1. a-Hf₀.₉₂Si₀.₀₈Ox: ML-r2SCAN+rVV10 (remark: a learned potential made the glass) gravimetric density 8.95 g/cm^3